Estimated by a model fitted to DFT

According to ML-estimated r²SCAN+rVV10, R-3m Sr2NBr(10-14) on Pnma Sr2Sn(001) has a work of separation of 0.75 J m⁻².

According to ML-estimated r²SCAN+rVV10, Pbcn W2C(010) on Pm-3m ErMg(110) has a work of separation of 3.92 J m⁻².

According to ML-estimated r²SCAN+rVV10, Cu15Si4 (100) [I-43d] deposited on V3B4 (001) [Immm] has a work of separation of 4.01 J m⁻².

According to ML-estimated r²SCAN+rVV10, Zr3AlN (001) [Cmcm] deposited on Zr5Si3 (10-10) [P63/mcm] has a work of separation of 3.07 J m⁻².

According to ML-estimated r²SCAN+rVV10, FePt (001) [P4/mmm] deposited on ErMg (100) [Pm-3m] has a work of separation of 3.85 J m⁻².

At the ML-estimated r²SCAN+rVV10 level, Pbam Ru5Si3(010) on P21212 Pd7Se4(010) shows a work of separation of 3.07 J m⁻².

According to ML-estimated r²SCAN+rVV10, R-3m RbErO2(0001) on R-3m NaYS2(0001) has a work of separation of 1.02 J m⁻².

At the ML-estimated r²SCAN+rVV10 level, Im-3m W(110) on P-3m1 Ge2As2Te5(0001) (remark: this method failed a lab check: work of separation) shows a work of separation of 2.01 J m⁻².

According to ML-estimated r²SCAN+rVV10, Pt(111) on Y2Si2O7(110) (thortveitite structure) (remark: this method failed a lab check: a work of adhesion's change between two substrates) has a work of separation of 1.15 J m⁻².

According to ML-estimated r²SCAN+rVV10, HfW2 (111) [Fd-3m] deposited on CoPt (101) [P4/mmm] has a work of separation of 5.22 J m⁻².

At the ML-estimated r²SCAN+rVV10 level, Fe (110) [Im-3m] deposited on Pt (100) [Fm-3m] shows a work of separation of 5.28 J m⁻².

At the ML-estimated r²SCAN+rVV10 level, La(001) on LaPO4(001) (monazite structure) (remark: this method failed a lab check: a work of adhesion's change between two substrates) shows a work of separation of 1.05 J m⁻².

According to ML-estimated r²SCAN+rVV10, VN (100) [Fm-3m] deposited on YbSi2 (10-11) [P6/mmm] has a work of separation of 1.34 J m⁻².

According to ML-estimated r²SCAN+rVV10, Fm-3m Ir2P(100) on R-3m NaYS2(0001) (remark: this method failed a lab check: work of separation) has a work of separation of 0.54 J m⁻².

According to ML-estimated r²SCAN+rVV10, Pd5B2 (100) [C2/c] deposited on Pd (111) [Fm-3m] has a work of separation of 3.74 J m⁻².

According to ML-estimated r²SCAN+rVV10, TbMg (100) [Pm-3m] deposited on InPO4 (011) [Cmcm] (remark: this method failed a lab check: work of separation) has a work of separation of 3.82 J m⁻².

According to ML-estimated r²SCAN+rVV10, Y2C (0001) [R-3m] deposited on TiSb2 (112) [I4/mcm] has a work of separation of 2.43 J m⁻².

At the ML-estimated r²SCAN+rVV10 level, a Pt3Sn (111) coating on Ta-terminated 211 MAX-type Ta2AlC (0001) (remark: this method has passed no lab check, and failed one on pairs that react) shows a work of separation of 4.75 J m⁻².

According to ML-estimated r²SCAN+rVV10, a Pb (001) coating on HfO2 (101) (tetragonal zirconia type) (remark: this method failed a lab check: a work of adhesion's change between two substrates) has a work of separation of 0.44 J m⁻².

According to ML-estimated r²SCAN+rVV10, Ba2OTe (001) [P4/nmm] deposited on CaNb2O6 (010) [Pbcn] has a work of separation of 0.8 J m⁻².

According to ML-estimated r²SCAN+rVV10, Pnnm CuSe2(010) on F-43m TiNiSn(110) (remark: this method failed a lab check: work of separation) has a work of separation of 2.14 J m⁻².

According to ML-estimated r²SCAN+rVV10, Pb (100) [Fm-3m] deposited on MnTe (0001) [P63/mmc] (remark: this method failed a lab check: work of separation) has a work of separation of 0.56 J m⁻².

At the ML-estimated r²SCAN+rVV10 level, CrB (010) [Cmcm] deposited on TiAl (101) [P4/mmm] shows a work of separation of 4.8 J m⁻².

At the ML-estimated r²SCAN+rVV10 level, Pd (100) [Fm-3m] deposited on SrHfO3 (010) [Pnma] (remark: this method failed a lab check: work of separation) shows a work of separation of 1.5 J m⁻².

According to ML-estimated r²SCAN+rVV10, GeTe (110) [Fm-3m] deposited on PtP2 (100) [Pa-3] has a work of separation of 0.93 J m⁻².

At the ML-estimated r²SCAN+rVV10 level, Ta(110) on VSi-ended V3Si(001) (A15 structure) (remark: this method has passed no lab check, and failed one on pairs that react) shows a work of separation of 4.9 J m⁻².

According to ML-estimated r²SCAN+rVV10, Fm-3m NbN(100) on P-62m Pt2Ge(10-10) has a work of separation of 2.36 J m⁻².

At the ML-estimated r²SCAN+rVV10 level, NbN (100) [Fm-3m] deposited on Ta2Se3 (10-1) [P21/m] shows a work of separation of 1.12 J m⁻².

According to ML-estimated r²SCAN+rVV10, Hf3AlN (001) [Cmcm] deposited on Ta (110) [Im-3m] has a work of separation of 3.8 J m⁻².

According to ML-estimated r²SCAN+rVV10, Fm-3m ThN(111) on Pmc21 AlInN2(010) [wurtzite (10-10)] (remark: this method failed a lab check: work of separation) has a work of separation of 3.15 J m⁻².

At the ML-estimated r²SCAN+rVV10 level, Ce(111) on CaMoO4(112) (scheelite structure) (remark: this method failed a lab check: a work of adhesion's change between two substrates) shows a work of separation of 2.05 J m⁻².

According to ML-estimated r²SCAN+rVV10, HfSiS (001) [P4/nmm] deposited on NiSi3P4 (102) [I-42m] (remark: this method failed a lab check: work of separation) has a work of separation of 0.28 J m⁻².